ML estimates for possibly hypothetical materials (not calculations)

ML-hybrid DFT (HSE06) predicts that Pb3Ni36MnSe40 (space group P-1, No. 2) has an estimated band gap E_g of 0.00 eV.
ML-hybrid DFT (HSE06) gives Cu2InAlSe4 (space group I-4) an estimated band gap E_g of 1.47 eV.
ML-hybrid DFT (HSE06) gives Y2Ge47Pd2 (space group Pm-3n, No. 223) an estimated band gap E_g of 0.12 eV.
an ML model of an optimally tuned hybrid with spin-orbit coupling predicts that Ga6As (space group R-3m, No. 166) has an estimated band gap E_g of 0.56 eV.
ML-G0W0 with spin-orbit coupling gives HfZr2WN2O12 (space group Cmce, No. 64) an estimated band gap E_g of 4.56 eV.
ML-hybrid DFT (HSE06) predicts that TlSrVS4 (space group P21/m, No. 11) has an estimated band gap E_g of 2.37 eV.
ML-GW (G₀W₀@r²SCAN) gives C19H19NO (space group P21/m, No. 11) an estimated band gap E_g of 5.09 eV.
ML-G0W0 with spin-orbit coupling predicts that Ca2Sc2O5 (space group Cmcm, No. 63) has an estimated band gap E_g of 5.69 eV.
ML-HSEsol gives SrCr3S3Br5 (space group P1, No. 1) an estimated band gap E_g of 2.14 eV.
ML-hybrid DFT (HSE06) predicts that Ba3AuCdAlTe3 (space group C2221, No. 20) has an estimated band gap E_g of 1.00 eV.
ML-HSEsol gives LiTi3Se6 (space group P-31m, No. 162) an estimated band gap E_g of 0.00 eV.
ML-hybrid DFT (HSE06) gives Nb2NiSe2S4 (space group C2/m, No. 12) an estimated band gap E_g of 0.00 eV.
ML-GW (G₀W₀@r²SCAN) predicts that TiSnF6 (space group R-3) has an estimated band gap E_g of 5.84 eV.
ML-hybrid DFT (HSE06) gives ordered RbGaTe0.5S1.5 (space group Imm2, No. 44) an estimated band gap E_g of 3.10 eV.
ML-HSE06+D3 gives YScCl3 (space group C2/m) an estimated band gap E_g of 1.14 eV.
ML-hybrid DFT (HSE06) gives YGaCO (space group R-3m, No. 166) an estimated band gap E_g of 1.60 eV.
ML-hybrid DFT (HSE06) predicts that Cd4BeS5 (space group I-4, No. 82) has an estimated band gap E_g of 2.60 eV.
ML-hybrid DFT (HSE06) gives BaMn2Co4O11 (space group C2/c, No. 15) an estimated band gap E_g of 3.08 eV.
ML-hybrid DFT (HSE06) gives Cs4Tl2Cr3H15 (space group P4/mmm, No. 123) an estimated band gap E_g of 0.00 eV.
ML-hybrid DFT (HSE06) predicts that Sr3Ca4MnO14 (space group Fd-3m, No. 227) has an estimated band gap E_g of 1.02 eV.
ML-hybrid DFT (HSE06) predicts that SmAsSe (space group Pnma) (remark: 4f levels left out) has an estimated band gap E_g of 0.18 eV.
ML-hybrid DFT (HSE06) predicts that AgHoS2 (space group R-3m, No. 166) (remark: 4f levels left out) has an estimated band gap E_g of 2.87 eV.
ML-hybrid DFT (HSE06) gives AgCu3Si4Se8 (space group P1, No. 1) an estimated band gap E_g of 1.94 eV.
ML-hybrid DFT (HSE06) predicts that N15H14Cl2 (space group P-1, No. 2) has an estimated band gap E_g of 3.54 eV.
ML-hybrid DFT (HSE06) predicts that TlBaCeSe3 (space group Cmcm, No. 63) has an estimated band gap E_g of 2.61 eV.
ML-hybrid DFT (HSE06) predicts that MgGeTe2 (space group Cmmm, No. 65) has an estimated band gap E_g of 0.32 eV.
ML-hybrid DFT (HSE06) predicts that C10H5BrO3 (space group P-1) has an estimated band gap E_g of 3.05 eV.
ML-hybrid DFT (HSE06) predicts that ordered Sn0.8Si0.2 (space group P-6m2, No. 187) has an estimated band gap E_g of 0.00 eV.
ML-hybrid DFT (HSE06) predicts that Ba2Ca4Cu15F42 (space group P21, No. 4) has an estimated band gap E_g of 4.53 eV.
ML-hybrid DFT (HSE06) predicts that InMn6O8(PO4) (space group F-43m, No. 216) has an estimated band gap E_g of 0.95 eV.
ML-GW (G₀W₀@r²SCAN) gives Li4Be3O5 (space group C2, No. 5) an estimated band gap E_g of 9.21 eV.
ML-hybrid DFT (HSE06) predicts that Ga3Al10O17 (space group Cm) has an estimated band gap E_g of 0.57 eV.